| Crystal | Symmetry | Theory | Remark | Result |
|---|---|---|---|---|
| Lu8Sn5Ge | I-4 | ML-r2SCAN | - | Drude plasma frequency 1.1 eV |
| CuZn(110) deposited on Re-terminated rhenium diboride-type ReB₂(0001) | - | ML-r2SCAN+rVV10 | this method failed a lab check | W_sep 3.9 J/m² |